Compound; Functional; Remark; Interface separation energy [J/m²]
ruthenium aluminide (110)–TaN-ended ε-TaN-type tantalum nitride (0001) interface; ML-r2SCAN+rVV10; this method failed a lab check; 2.93
Pt₃Sn(111)–Ti-ended calcium titanate (010) interface; ML-r2SCAN+rVV10; this method failed a lab check; 1.06
silver(111)–potassium bromide (110) interface; ML-r2SCAN+rVV10; this method failed a lab check; 0.40
Ni(111) on LaPO4(001) (monazite structure); ML-r2SCAN+rVV10; this method failed a lab check; 0.93
aluminum(001)–W-ended ditungsten boride (001) interface; ML-r2SCAN+rVV10; this method failed a lab check; 4.29
nickel monoaluminide (110)–Mg-ended potassium magnesium fluoride (001) interface; ML-r2SCAN+rVV10; this method failed a lab check; 0.51
La(111) on Ti-ended PbTiO3(100) (tetragonal perovskite structure); ML-r2SCAN+rVV10; this method failed a lab check; 2.48
nickel(111)–C49-type titanium disilicide (111) interface; ML-r2SCAN+rVV10; this method failed a lab check; 3.94
sodium(110)–La-ended lanthanum oxyorthosilicate (010) interface; ML-r2SCAN+rVV10; this method failed a lab check; 0.57
palladium(111)–molybdenum diboride (011̄2) interface; ML-r2SCAN+rVV10; this method failed a lab check; 3.98
osmium(0001)–magnesium fluoride (100) interface; ML-r2SCAN+rVV10; this method failed a lab check; 0.45
Ru(0001) on SrVO3(110) (cubic perovskite structure); ML-r2SCAN+rVV10; this method failed a lab check; 1.66
tin(100)–Ta-ended ditantalum nitride (101̄1) interface; ML-r2SCAN+rVV10; this method failed a lab check; 3.28
copper(111)–hafnium disilicide (101) interface; ML-r2SCAN+rVV10; this method failed a lab check; 2.98
CuAu(101)–Al-ended titanium aluminum carbide 312 (0001) interface; ML-r2SCAN+rVV10; this method failed a lab check; 2.99
nickel(111)–tantalum disilicide (101̄1) interface; ML-r2SCAN+rVV10; this method failed a lab check; 4.19
CuPd(110) on KMgF3(110) (cubic perovskite structure); ML-r2SCAN+rVV10; this method failed a lab check; 0.58
iron(110)–yttrium orthovanadate (100) interface; ML-r2SCAN+rVV10; this method failed a lab check; 1.26
scandium(0001)–quartz-type silica(0001) interface; ML-r2SCAN+rVV10; this method failed a lab check; 0.43
Ni(001) on BaO(001) (rock salt structure); ML-r2SCAN+rVV10; this method failed a lab check; 1.18
AgMg(110)–hafnium nitride (110) interface; ML-r2SCAN+rVV10; this method failed a lab check; 2.46
tungsten(110)–rock salt-type tantalum nitride (110) interface; ML-r2SCAN+rVV10; this method failed a lab check; 4.81
tungsten(110)–magnesium gallate (001) interface; ML-r2SCAN+rVV10; this method failed a lab check; 1.31
Cu3Au(111) on W2C(101) (ζ-Fe2N structure); ML-r2SCAN+rVV10; this method failed a lab check; 3.22